Machine-learning estimates for known or invented materials

| Crystal | Symmetry | Case | Method | Work function Φ [eV] |
|---|---|---|---|---|
| Zr-Ta compound Zr2Ta | P-3m1 | (10-10)-oriented surface | ML-r2SCAN | 3.38 |
| Zr2IrGe (zirconium iridium germanide) | P2_1/m | (010)-oriented surface | ML-r2SCAN | 3.86 |
| TiY3N (titanium yttrium nitride) | Pnma | (105)-oriented surface | ML-r2SCAN | 3.10 |
| La-Ru-Ga compound La2Ru2Ga | Cmce | (100)-oriented surface | ML-r2SCAN | 2.61 |